# Learned estimates of DFT results

monoclinic Gd1 Li4 O6 Sb1 in C2, monoclinic by ML-r2SCAN => largest thickness coupling k2 2.73 %
TiMnRu2O6 in R3 by ML-r2SCAN+U and HSE06 => largest thickness coupling k2 2.72 %
orthorhombic Ge1 Mg1 Mn1 Te3 in Pmn2_1, orthorhombic by ML-r2SCAN => largest thickness coupling k2 0.32 %
tetragonal Ag1 Cd1 Mg1 S4 Si1 in I-4, tetragonal by ML-r2SCAN => largest thickness coupling k2 1.47 %
trigonal Ba1 Ge1 O6 Ru1 in P312, trigonal by ML-r2SCAN and HSE06 => largest thickness coupling k2 0.42 %
orthorhombic Gd1 Lu7 O12 in I2_12_12_1, orthorhombic by ML-r2SCAN and HSE06 => largest thickness coupling k2 0.00 %
Sr2SnP2 in Ama2 by ML-r2SCAN+rVV10 and r2SCAN => largest thickness coupling k2 0.77 %
tetragonal Co1 Mg4 O5 in I4_1md, tetragonal by ML-r2SCAN+U and PBEsol+U => largest thickness coupling k2 0.44 %
Si2HCl in P3m1 by ML-r2SCAN => largest thickness coupling k2 1.77 %
LaY2In2FeO9 in P1 by ML-PBEsol+U => largest thickness coupling k2 0.80 %
SrAg2ZrSe4 in I222 by ML-r2SCAN+rVV10 and r2SCAN => largest thickness coupling k2 1.14 %
trigonal Ca1 O2 Sr1 Te2 Zn2 in P3m1, trigonal by ML-r2SCAN => largest thickness coupling k2 1.94 %
rhombohedral Cr2 O6 V1 Y1 in R3, rhombohedral by ML-r2SCAN+U and HSE06 => largest thickness coupling k2 1.86 %
orthorhombic germanium disulfide in Fdd2, orthorhombic by ML-r2SCAN+rVV10 and r2SCAN => largest thickness coupling k2 0.37 %
monoclinic Co1 O6 Sb1 V1 in Pm, monoclinic by ML-r2SCAN+U and HSE06 => largest thickness coupling k2 1.24 %
orthorhombic Ca2 Nb4 O16 Sn1 Zr1 in Pmc2_1, orthorhombic by ML-r2SCAN => largest thickness coupling k2 4.84 %
monoclinic I3 O1 V1 in C2, monoclinic by ML-r2SCAN+rVV10 and r2SCAN => largest thickness coupling k2 18.06 %
triclinic Ca1 Mo2 Ni2 O12 Sr3 in P1, triclinic by ML-r2SCAN+U and HSE06 => largest thickness coupling k2 0.51 %
hexagonal Mo3 S8 W1 in P-6m2, hexagonal by ML-r2SCAN+rVV10 and r2SCAN => largest thickness coupling k2 0.04 %
monoclinic As1 Ge1 P1 Zn1 in Cc, monoclinic by ML-r2SCAN => largest thickness coupling k2 0.14 %
orthorhombic Ge1 Te4 Ti1 in Cmc2_1, orthorhombic by ML-r2SCAN+rVV10 and r2SCAN => largest thickness coupling k2 2.46 %
Ag2CdSnTe4 in I-4 by ML-r2SCAN+rVV10 and r2SCAN => largest thickness coupling k2 0.16 %
monoclinic B2 K1 O6 Sb1 in Cc, monoclinic by ML-r2SCAN => largest thickness coupling k2 0.78 %
orthorhombic Cd4 O3 S1 in Pmn2_1, orthorhombic by ML-r2SCAN+rVV10 and r2SCAN => largest thickness coupling k2 8.40 %